These calculated values have been blurred a little, so none is exact

| crystal | symmetry | case | method | remark | result |
|---|---|---|---|---|---|
| m-hafnium oxide | - | defect pair of calcium substituting for hafnium and an oxygen-site vacancy | approximate DFT-HSE06 | the host may rearrange around Ca_Hf–v_O(+2); a lower state of Ca_Hf–v_O(+2) may be missing; the host may rearrange around Ca_Hf(0) | complex binding energy for Fermi level at the host's own trapped hole's level (energy cost of separating the pair) 0.97 eV |
| beta-silicon nitride | P6₃/m, No. 176 | defect pair of a silicon-site vacancy and an interstitial oxygen atom | approximate DFT-HSE06 | v_Si–O_i(+2) can rearrange into a lower defect; v_Si–O_i can rearrange into a lower defect; v_Si can rearrange into a lower defect | complex binding energy for (V_Si–Oᵢ)[2+] formed from V_Si[0] + Oᵢ[+] + h⁺ (energy cost of separating the pair) 4.51 eV |